At the ML-RPBE level, Y2SiSe (110) (P4/mmm) shows a ΔE_Cl (RPBE) of -1.58 eV.

According to ML-RPBE, TiRu2P3 (210) (Pnma) has a ΔE_H (RPBE) of -0.32 eV.

At the ML model of the study of adsorption in HSE06 (starting from r2SCAN+rVV10's structures) level, Na2HgSiTe4 (301) (I-42m) shows a HSE06 ΔE_ads(O) of 0.74 eV.

At the ML-DFT (r2SCAN) level, Fe12MnGe3 (001) (P4/mmm) shows a ΔE_ads(CO) at the r²SCAN level of -1.95 eV.

According to ML-RPBE, SrTcB18W6 (0001) (P-6m2) has a ΔE_S (RPBE) of -1.98 eV.

At the ML-RPBE level, Se4Pt3Zr (001) (P4/mmm) shows a ΔE_N (RPBE) of 1.63 eV.

According to an ML model of the study of adsorption in HSE06+D4 (starting from r2SCAN's structures), the (11-1) surface of C6H12CuN4OS2 (Cc) has a H2O adsorption energy (HSE06+D4) of -0.66 eV.

According to ML-RPBE, Nd2FeRhSi2 (001) (P-4m2) has a ΔE_H (RPBE) of -0.11 eV.

According to ML-RPBE, Mg3Co2Ga (110) (Fd-3m) has a ΔE_H (RPBE) of -0.53 eV.

According to ML-DFT (r2SCAN), IrSn2O6 (100) (P4_2/mnm) has a r²SCAN ΔE_ads(H) of -1.45 eV.

According to ML-RPBE, Y5Mg4Ru (100) (P4/mmm) has a ΔE_H (RPBE) of -0.80 eV.

According to ML-RPBE, the (01-12) surface of Lu2S3 (R-3c) has a RPBE-calculated adsorption energy E_ads for CH3 of 1.56 eV.

At the ML-RPBE level, TaNbW3 (20-3) (C2) shows a ΔE_H (RPBE) of -0.80 eV.

At the ML-RPBE level, LiRuSb (21-30) (P-62m) shows a ΔE_S (RPBE) of -1.84 eV.

According to ML-BEEF-vdW, on RPBE's structures, the (10-14) surface of Mg30NbZn2GaIr (R-3m) has a BEEF-vdW hydrogen adsorption energy E_ads of -0.35 eV.

At the ML-DFT (r2SCAN) level, YPd4CuZn2 (01-12) (R-3m) shows a r²SCAN ΔE_ads(O) of -0.96 eV.

At the ML model of the study of adsorption in HSE06+D4 (starting from r2SCAN's structures) level, LaMgNi3B (10-10) (P6/mmm) shows a ΔE_H* (HSE06+D4) of -1.00 eV.

According to ML-RPBE, Co4Te9Rh2O36 (010) (Iba2) has a ΔE_O (RPBE) of 2.94 eV.

According to ML-RPBE, MgRh2Ge (111) (Fm-3m) has a RPBE-calculated adsorption energy E_ads for CO of -1.61 eV.

According to an ML model of the study of adsorption in HSE06+D4 (starting from r2SCAN's structures), ZnIrGa3 (131) (Cmcm) has a ΔE_S* (HSE06+D4) of -1.34 eV.

According to ML-DFT (r2SCAN), Ni2FeGa (110) (Fm-3m) has a r²SCAN ΔE_ads(N) of -0.53 eV.

At the ML-RPBE level, TiPt2Zn (112) (I4/mmm) shows a RPBE-calculated adsorption energy E_ads for N2 of -0.05 eV.

At the ML-RPBE level, MgZn2Se3 (22-1) (Cc) shows a RPBE-calculated adsorption energy E_ads for CO of -0.30 eV.

At the ML-RPBE level, Al10Ga12Fe4Cu3Os3 (0001) (P-6m2) shows a ΔE_H (RPBE) of -0.40 eV.

According to ML-RPBE, the (110) surface of Fr2SeS (Imm2) has a ΔE_H (RPBE) of 0.48 eV.

According to ML-DFT (r2SCAN), the (110) surface of Al5Ge4 (P41212) has a r²SCAN ΔE_ads(H) of -0.44 eV.

According to ML-BEEF-vdW, on RPBE's structures, Ni4ZrGeO8 (111) (F-43m) has a BEEF-vdW chlorine adsorption energy E_ads of -1.19 eV.

At the ML-RPBE level, Y5Sb4Se (010) (Immm) shows a ΔE_O (RPBE) of -0.53 eV.

At the ML model of the study of adsorption in HSE06 (starting from r2SCAN's structures) level, CaZrGe2O7 (001) (C2) shows a HSE06 ΔE_ads(Cl) of 0.28 eV.

At the ML-RPBE level, GdTh2GeSi4 (010) (Amm2) shows a ΔE_N (RPBE) of -0.99 eV.

According to ML-RPBE, U2Rh6Au5Ge4 (114) (P-4m2) has a ΔE_H (RPBE) of -0.29 eV.

According to an ML model of the study of adsorption in HSE06 (starting from r2SCAN's structures), the (102) surface of CaNiSb (I41md) has an adsorption energy E_ads of H2O calculated with the HSE06 hybrid functional of -0.79 eV.